## β-In0.5Ga1.5O3/β-Al1.5Ga0.5O3 on β-In0.25Ga1.75O3(−201)
an ML model of a dielectric-dependent hybrid + SOC results
remark: this method failed a lab check
conduction band offset of β-Al$_{1.5}$Ga$_{0.5}$O$_{3}$ with respect to β-In$_{0.5}$Ga$_{1.5}$O$_{3}$: 1.24 eV

## LaScO$_{3}$/SrSn$_{0.25}$Hf$_{0.75}$O$_{3}$ heterostructure on PbZr$_{0.25}$Sn$_{0.75}$O$_{3}$(001)
an ML model of a dielectric-dependent hybrid + SOC results
remark: this method failed a lab check
conduction band offset of SrHf$_{0.75}$Sn$_{0.25}$O$_{3}$ with respect to LaScO$_{3}$: -0.06 eV

## PbZrO$_{3}$/Sr$_{0.5}$Ba$_{0.5}$TiO$_{3}$ heterostructure on KNbO$_{3}$(001)
an ML model of a dielectric-dependent hybrid + SOC results
remark: this method failed a lab check
conduction band offset of Ba$_{0.5}$Sr$_{0.5}$TiO$_{3}$ with respect to PbZrO$_{3}$: -0.45 eV

## Ca$_{0.5}$Sr$_{0.5}$GeO$_{3}$/BaSnO$_{3}$ heterostructure on SrSnO$_{3}$(001)
an ML model of a dielectric-dependent hybrid + SOC results
remark: this method failed a lab check
conduction band offset of BaSnO$_{3}$ with respect to Sr$_{0.5}$Ca$_{0.5}$GeO$_{3}$: 0.38 eV

## LaLu$_{0.5}$Ga$_{0.5}$O$_{3}$/Ca$_{0.5}$Sr$_{0.5}$ZrO$_{3}$ heterostructure on SrHf$_{0.75}$Ti$_{0.25}$O$_{3}$(001)
an ML model of a dielectric-dependent hybrid + SOC results
remark: this method failed a lab check
conduction band offset of Sr$_{0.5}$Ca$_{0.5}$ZrO$_{3}$ with respect to LaGa$_{0.5}$Lu$_{0.5}$O$_{3}$: -1.29 eV

## β-In$_{0.5}$Al$_{1.5}$O$_{3}$/β-Ga$_{1.5}$Al$_{0.5}$O$_{3}$ heterostructure on β-Sc$_{2}$O$_{3}$(010)
an ML model of a dielectric-dependent hybrid + SOC results
remark: this method failed a lab check
conduction band offset of β-Al$_{0.5}$Ga$_{1.5}$O$_{3}$ with respect to β-Al$_{1.5}$In$_{0.5}$O$_{3}$: -0.35 eV

## β-Al$_{1.5}$In$_{0.25}$Ga$_{0.25}$O$_{3}$/β-Al$_{0.75}$In$_{0.5}$Ga$_{0.75}$O$_{3}$ heterostructure on β-Al$_{1.25}$In$_{0.5}$Ga$_{0.25}$O$_{3}$(−201)
an ML model of a dielectric-dependent hybrid + SOC results
remark: this method failed a lab check
conduction band offset of β-Al$_{0.75}$In$_{0.5}$Ga$_{0.75}$O$_{3}$ with respect to β-Al$_{1.5}$In$_{0.25}$Ga$_{0.25}$O$_{3}$: -0.72 eV

## CaSnO3/Ba0.5Ca0.5SnO3 on BiInO3(001)
an ML model of a dielectric-dependent hybrid + SOC results
remark: this method failed a lab check
conduction band offset of Ba$_{0.5}$Ca$_{0.5}$SnO$_{3}$ with respect to CaSnO$_{3}$: -0.63 eV